At the ML-r²SCAN+U level, Ba3Mn2SnO9 (Aem2) (at 300 K) shows an isotopically pure lattice thermal conductivity of 5.1 W/(m K). At the ML-r2SCAN level, sodium dititanate (Pbcn) (temperature: 300) shows a mean lattice thermal conductivity with one isotope of each element at 300 K by the Boltzmann equation in r2SCAN of 2.48 W/(m K). At the ML-r2SCAN level, KMgSiS₃ (C2/m) (temperature: 300) shows a mean lattice thermal conductivity with one isotope of each element at 300 K by the Boltzmann equation in r2SCAN of 2.11 W/(m K). At the ML-r²SCAN+rVV10 level, Sr₂InO₃I (P4/nmm) shows a mean lattice thermal conductivity with one isotope of each element at 300 K by the Boltzmann equation in r2SCAN of 2.54 W/(m K). According to ML-r²SCAN+rVV10, germanium monoxide (Pmn2₁) (at 300 K) has an isotopically pure lattice thermal conductivity of 14.7 W/(m K). At the ML-r2SCAN level, Zn₃AlPS₃ (R3m) (at 300 K) shows an isotopically pure lattice thermal conductivity of 21.2 W/(m K). At the ML-r2SCAN level, GaCr₅S₈ (Cm) (temperature: 300) shows a mean lattice thermal conductivity with one isotope of each element at 300 K by the Boltzmann equation in r2SCAN of 3.9 W/(m K). According to ML-r2SCAN, Ca₂Nd₂NiMnO₈ (P2₁) has a mean lattice thermal conductivity with one isotope of each element at 300 K by the Boltzmann equation in r2SCAN of 3.15 W/(m K).